Values estimated by a neural network for materials that may not exist:

According to ML-r2SCAN meta-GGA, crystalline WPbC2 on amorphous HfSiO4 (remark: a learned potential made the glass) has a unrelaxed work of separation of 0.56 J/m². At the ML-r2SCAN+U+rVV10 level, RbBiPbCl6 (space group Pccn) shows a predicted band gap of 3.89 eV.